Machine-learning estimates for materials that may not exist (not first-principles results)

1. K2HI2O6Cl in No. 29: ML-r²SCAN (remark: without LO-TO splitting) highest zone-center phonon 3162 cm⁻¹